the hafnium tungsten sulfide HfWS5 (#15) was studied in ML-HSE06, where its estimated energy band gap equals 0.97 eV.

Within ML-HSE06, LaGd3MgAl2O10 (Pnma) is found to have an estimated energy band gap of 5.63 eV.

Ti8Mg3CaSr4O24 (#2) was studied in ML-HSE06, where its estimated energy band gap equals 4.56 eV.

Ba4Zr3Ti(BO3)8 (R-3c) was studied in ML-HSE06, where its estimated energy band gap equals 4.67 eV.

Within ML-DD-r2SCANH with spin-orbit coupling, Nb2O5 (C2) is found to have an estimated energy band gap of 3.72 eV.

SrTeS2 (C2/c) was studied in ML-HSE06, where its estimated energy band gap equals 1.31 eV.

Within ML-HSE06+D3, CsAsO3 (#33) is found to have an estimated energy band gap of 5.56 eV.

Within ML-HSE06, Fe8Ga7BMo8O48 (#143) is found to have an estimated energy band gap of 3.68 eV.